Estimated by a model fitted to DFT

surrogate HSE06 predicts that the Mn–La complex (Mnᵢ–La(Hf)) in monoclinic HfO₂ (remark: shallow levels aren't counted) has a (-/2-) defect level above the top of the valence band of 4.65 eV.